cubic IrReW6 (space group Pm-3, #200) / ML-r2SCAN / room-temperature resistivity 25.4 μΩ-cm
triclinic MnNa2KCl6 (space group P1, #1) / ML-r2SCAN+U+rVV10 / electron effective mass 12.6 mₑ